| formula | symmetry | method | absorption threshold for vertical transitions at α = 10 μm⁻¹ [eV] |
|---|---|---|---|
| HgVF$_6$ | P$\bar{1}$ | ML-r2SCAN+U shifted to the HSE06 gap | 4.99 |
| Sr$_4$YPO$_8$ | Cmmm | ML-r2SCAN shifted to the HSE06 gap | 6.28 |
| C$_{17}$H$_{17}$SrO$_3$ | P2$_1$/m | ML-r2SCAN+rVV10 shifted to the HSE06 gap | 3.62 |
| Gd2SiO4Te | Pbcm | ML-r2SCAN shifted to the HSE06 gap | 3.20 |